Formula; Method; Energy per unit interface area [J m⁻²]
Nb3Ge on InGaAs2(001); ML-r2SCAN; 0.35